Machine-learning estimates, not calculations

Within surrogate r2SCAN+rVV10, a film of PbSe (100) on Ar (110) is found to have a work of separation per unit area of 0.14 J/m².

Within surrogate r2SCAN+rVV10, a film of Ti2O3 (11-20) on Sr (10-10) is found to have a work of separation per unit area of 1.37 J/m².

Within surrogate r2SCAN+rVV10, a film of ZrGe (110) on KErTe2 (10-14) (remark: this method failed a lab check: work of separation) is found to have a work of separation per unit area of 0.85 J/m².

Within surrogate r2SCAN+rVV10, a film of Li2S (111) on BaCl2 (001) is found to have a work of separation per unit area of 0.4 J/m².

Pm-3m TiIr3(100) on R-3m LiPb(10-11) was studied in surrogate r2SCAN+rVV10, where its work of separation per unit area equals 3.29 J/m².

a film of Nb (100) on Pt3Si (110) was studied in surrogate r2SCAN+rVV10, where its work of separation per unit area equals 4.62 J/m².

a film of Ti3O (0001) on TbTe (100) was studied in surrogate r2SCAN+rVV10, where its work of separation per unit area equals 2.18 J/m².

Within surrogate r2SCAN+rVV10, a film of YRh2 (100) on ScPt3 (110) is found to have a work of separation per unit area of 4.17 J/m².

a film of ScPd3 (111) on Rb2Se (111) was studied in surrogate r2SCAN+rVV10 (remark: this method failed a lab check: work of separation), where its work of separation per unit area equals 0.91 J/m².

Within surrogate r2SCAN+rVV10, a film of TiTc (110) on Si (110) (remark: this method failed a lab check: work of separation) is found to have a work of separation per unit area of 4.3 J/m².

Within surrogate r2SCAN+rVV10, a film of Pr (0001) on Ti4O5 (101) is found to have a work of separation per unit area of 2.94 J/m².

Within surrogate r2SCAN+rVV10, a film of KO (010) on CaSc2O4 (001) is found to have a work of separation per unit area of 0.83 J/m².